Surrogate-model predictions

ZnTe, Zr_Zn–Clᵢ by estimated hybrid DFT (HSE06) (remark: shallow levels aren't counted) → transition level above valence band (+1/-1) 1.56 eV
α-quartz SiO₂, Ga_O–Ge_Si by surrogate hybrid DFT (HSE06) (remark: shallow levels aren't counted) → transition level above valence band (+4/+3) 0.22 eV